# ML estimates for possibly hypothetical materials (not simulated directly)

amorphous In16S36Se35Te13 / ML-r2SCAN+rVV10 (remark: a learned potential made the glass) / formation energy per atom (E_form) -0.15 eV per atom
InS2Tl [P6_3/mmc, No. 194] / ML-r2SCAN meta-GGA (remark: without LO-TO splitting) / highest phonon wavenumber at q = 0 (without LO–TO splitting) 287 cm^-1
CdIrF6 [R-3], (01-12) surface / ML-r2SCAN meta-GGA / E_vac − E_VBM 7.34 eV
FNa [F-43m, No. 216] / ML-r2SCAN meta-GGA / high-frequency dielectric constant ε∞ (r2SCAN) 1.86
Mg3Ni3O14Ti4 [P6_3cm, No. 185], O self-interstitial / ML-r2SCAN with HSE06 band edges (remark: further charges may be stable) / donor level (+1/0) above Ev 1.05 eV
Pt(001)/YTaO4(−111) (M′-fergusonite type) / ML-r2SCAN+rVV10 with HSE06 band edges / electron Schottky barrier 2.59 eV
Ge/Zn0.4375Cd0.5625S0.6875Te0.3125 on GaSb(001) / ML-HSE06+SOC (remark: this method failed a lab check) / valence-band offset (Ge minus Zn0.4375Cd0.5625S0.6875Te0.3125) 1.17 eV
HgO28Ru8Tl7 [R-3m, No. 166] / ML-HSE06 hybrid DFT / estimated energy gap 0.00 eV
B2Ni7Sr3 [R-3m, No. 166] / ML-r2SCAN meta-GGA / shear modulus 46.7 GPa
crystalline Zr3TaN4 on amorphous Al2O3 with 2 O/nm² between them / ML-r2SCAN meta-GGA (remark: a learned potential made the glass; this method failed a lab check) / effective work function (EWF) 4.13 eV
Cl2ILi6N [C2/m, No. 12] / ML-HSE06 hybrid DFT / estimated energy gap 3.47 eV
Sb3SmTe6(001) [P2_1/m, No. 11] / ML-r2SCAN+rVV10 (remark: 4f levels left out) / E_vac − E_VBM 5.10 eV
Au2BaS4Sn [C222_1, No. 20], substitutional K impurity at the Ba site, at the allowed chemical potentials that minimize its formation energy / ML-r2SCAN+rVV10 with HSE06 band edges (remark: further charges may be stable) / defect formation enthalpy with the Fermi energy at midgap -0.13 eV
interface of In0.0625Al0.625Ga0.3125As0.875Sb0.125 with In0.9375Ga0.0625As0.5P0.5 grown on In0.375Ga0.625As(001) / ML-HSE06+SOC (remark: this method failed a lab check) / conduction-band offset (In0.9375Ga0.0625As0.5P0.5 minus In0.0625Al0.625Ga0.3125As0.875Sb0.125) -0.76 eV
Al4SbAsP2 [I-42d], (102) surface / ML-r2SCAN+rVV10 / surface energy per unit area 1.00 J m-2
ZnAl2GeN4 [I-42m] / ML-r2SCAN+rVV10 / direction-averaged phonon thermal conductivity of the isotopically pure crystal at 300 K from the Boltzmann transport equation with r2SCAN 88 W m-1 K-1